Machine-learning estimates, not calculations

Crystal, Space group, System, Theory, Remark, Result
wurtzite AlN, -, Sn substituting for Al with Cl substituting for N as its nearest neighbour, surrogate HSE06, shallow levels aren't counted, transition level for 0/-1 relative to the VBM 5.12 eV
WSe2, P63/mmc, "migration of interstitial tin, bulk 2H, charge 0", ML-r2SCAN, -, migration barrier 1.25 eV
alpha-quartz SiO2, P3221, F_i-O_i pair, surrogate HSE06, -, binding energy (positive if they attract) (between neutral defects) 1.91 eV
cubic In2O3, -, W replacing an In atom paired with a Cl atom at an interstitial site, surrogate HSE06, -, charge-conserving binding energy for W_In(+3) + Cl_i(+1) + 2 e⁻ → W_In–Cl_i(+2) -0.29 eV
monoclinic HfO2, -, P on Hf's site next to interstitial F, ML-estimated HSE06, -, fixed-charge binding energy for P_Hf(-1) + F_i(-1) → P_Hf–F_i(-2) 0.37 eV
diamond cubic Si, Fd-3m, "interstitial Na next to interstitial vanadium (V, which isn't a vacancy)", ML-estimated DFT-HSE06, shallow levels aren't counted, trap level E_t − E_v (+2/+1) 0.57 eV
ZrSiO4, I41/amd, Ca substituting for Zr immediately neighbouring Sn substituting for Zr, ML-HSE06, shallow levels aren't counted, +1/0 transition level relative to the CBM (downward) 6.14 eV
GeO2, P3121, "Mn interstitial in the +4 charge state, α-quartz", estimated r2SCAN, -, activation energy for migration 0.68 eV
zinc-blende ZnS, -, +1 state of the Sb interstitial, ML-predicted r2SCAN, -, rate-limiting migration barrier 0.72 eV
CuAu-I ordered InGaAs2, -, "nearest-neighbour pair of Fe on the In sublattice and a single K interstitial, an ordered alloy", ML-predicted HSE06, -, equilibrium binding energy at the valence band's top 0.16 eV
4H-SiC, P63mc, Cl on C's site next to O on C's site, estimated HSE06, -, binding energy when E_F lies at the valence band's top -2.2 eV
rock-salt MgO, -, "diffusing Pt interstitials, q = +2", ML-r2SCAN, -, long-range migration barrier 1.2 eV
θ-Al2O3, -, K interstitial beside a Be atom at an interstitial site, ML-HSE06, -, binding energy (attraction positive) for Be_i(0) + K_i(-1) → Be_i–K_i(-1) 0.57 eV
wurtzite GaN, -, interstitial iron beside a niobium atom occupying a gallium site, ML-predicted HSE06, shallow levels aren't counted, ε(+3/+2) above the valence band maximum 1.17 eV
InP, F-43m, "migration of interstitial Hf, zinc-blende, charge 0", ML-predicted r2SCAN, -, hopping barrier for long-range diffusion 1.35 eV
fluorite CaF2, -, Ga on F's site next to Si on Ca's site, estimated HSE06, -, binding energy (positive if they attract) (Ga_F(+4) + Si_Ca(+2) → Ga_F–Si_Ca(+6)) -0.26 eV
monoclinic ZrO2, P21/c, Lu_Zr-O_i pair, ML-estimated HSE06, -, binding energy (positive if they attract) (Fermi level at the conduction band's bottom) -0.12 eV
zinc-blende GaAs, -, nearest-neighbour configuration of one Fe atom in place of a host Ga atom and Ge on the Ga sublattice, surrogate HSE06, shallow levels aren't counted, +1/0 level below the conduction band minimum 1.14 eV
Y2O3, Ia-3, "mobile interstitial Sr in the +2 charge state, bixbyite", ML-predicted HSE06, -, hopping barrier for long-range diffusion 1.83 eV
diamond-cubic Ge, -, complex of an interstitial O atom and an interstitial vanadium atom, surrogate HSE06 hybrid DFT, shallow levels aren't counted, charge-state transition level (+2/+1) referenced to the VBM 0.11 eV
HfZrO4, Pc, "Ga on Hf's site next to Re on Hf's site, an ordered alloy", estimated HSE06, shallow levels aren't counted, -2/-3 thermodynamic level (from VBM) 4.94 eV
rhombohedral LaAlO3, R-3c, nearest-neighbor pair of a Cr interstitial and a Cl atom at an interstitial site, ML-HSE06, shallow levels aren't counted, +4/+3 level relative to the VBM 1.41 eV
cuprite (Cu2O), -, scandium in place of one copper atom beside a carbon atom occupying a copper site, ML-estimated HSE06, shallow levels aren't counted, transition level above valence band (+2/+1) 0.48 eV
wurtzite ZnO, P63mc, nearest-neighbour pair of P occupying one O site and one Cl atom in place of a host O atom, estimated HSE06, shallow levels aren't counted, (+2/+1) level measured from the valence band maximum 0.65 eV
bulk hexagonal BN, -, "complex of a Li atom occupying a B site and an extra, interstitial Ni atom", ML-estimated HSE06, shallow levels aren't counted, E(0/-1) − E_VBM 2.4 eV
hafnon (HfSiO4), -, Sr atom occupying a Si site beside a S atom occupying an O site, ML-HSE06, shallow levels aren't counted, transition level above valence band (+3/+2) 1.29 eV
InGaZnO4, P2/m, "1NN complex of a single Cd atom replacing Zn with La at a site normally held by In, an ordered alloy", ML-predicted HSE06, -, binding energy for E_F pinned at mid-gap 0.04 eV
TaC, -, "Pt substituting C and migrating via a C vacancy, rock-salt", ML-estimated r2SCAN, -, migration barrier 3.92 eV
anatase TiO2, -, Hf_Ti substitution paired with a C atom at an interstitial site, ML-HSE06, -, fixed-charge binding energy (q = -1) 0.11 eV
β-Ga2O3, C2/m, Li atom at an interstitial site beside a Ni_Ga substitution, estimated HSE06, -, energy gain upon Ni_Ga(0) + Li_i(+1) → Ni_Ga–Li_i(+1) 0.17 eV
YOF, -, "interstitially diffusing S carrying total charge -2, rhombohedral", estimated HSE06, -, migration energy 1.55 eV
bulk 2H-WS2, -, interstitial H paired with Ga substituting for S at nearest-neighbour distance, ML-HSE06, -, binding energy (positive if they attract) (Fermi level at the valence band's top) 0.63 eV